| Formula | Symmetry | Case | Functional | Result |
|---|---|---|---|---|
| tetragonal CuGaSe₂(110)/cubic InAs(100) heterojunction | - | - | ML-r2SCAN+rVV10 with HSE06 band edges | CBO (film − the substrate) 0.8 eV |
| intermetallic Ca₂PtIr₃In₄ | P4̄m2, no. 115 | - | ML-r²SCAN | solar absorptance αs (opaque) 37 % |
| cobalt hafnium fluoride CoHfF₆ | P1̄, no. 2 | at 300 K | ML-r²SCAN | median mean free path Λ of thermal energy carriers 8 nm |
| YGaSn2 | P4/mmm | - | ML-r²SCAN | absorption cross section per particle volume (C_abs/V) for a small sphere immersed in water, 700 to 1350 nm 2.5 μm²/μm³ |